# Approximate values from a learned model for known or invented materials (not simulated directly)

1. Ag1 Au1 Sr5 [P21/m, No. 11]: ML-r2SCAN plasma energy 2.07 eV
2. Ba1 Ni1 Rh1 Sb2 [I-4m2, No. 119]: ML-r2SCAN plasma energy 4.00 eV
3. Sr5La3NbZn11 [I-43m]: ML-r2SCAN plasma energy 2.20 eV
4. Cr1 Nb1 Te4 [C2/m, No. 12]: ML-r2SCAN+rVV10 plasma energy 2.17 eV
5. Cr3Ni3Pd [P4/mmm]: ML-r2SCAN plasma energy 3.10 eV
6. Al1 C2 Hf1 [P4/mmm, No. 123]: ML-r2SCAN, from the Fermi surface mean plasma frequency 6.34 eV
7. La2RhPd7 [P-4m2]: ML-r2SCAN plasma energy 2.86 eV
8. Ga2BiSb [P-4m2]: ML-r2SCAN+rVV10 plasma energy 0.88 eV